Estimated by a model fitted to DFT

ferroelectric orthorhombic HfO2, Zr-for-Hf substitution paired with a K-for-Hf substitution; estimated HSE; association energy (K_Hf⁻ + Zr_Hf⁰ ⇌ (K_Hf-Zr_Hf)⁻, positive = bound): 0.08 eV
4H-CSi (space group P63mc, #186), N interstitial paired with an Au-for-Si substitution; ML-predicted HSE; association energy (E_F at the CBM, positive = bound): -0.09 eV
θ-Al2O3 (space group C2/m, #12), Ni interstitial paired with a Cu interstitial; ML-HSE; association energy (Cu_i²⁺ + Ni_i²⁺ ⇌ (Cu_i-Ni_i)⁴⁺, positive = bound): -1.48 eV
monoclinic O2Zr (space group P21/c, #14), H interstitial paired with a P-for-O substitution; estimated HSE; association energy (P_O⁺ + H_i⁺ ⇌ (P_O-H_i)²⁺, positive = bound): 0.75 eV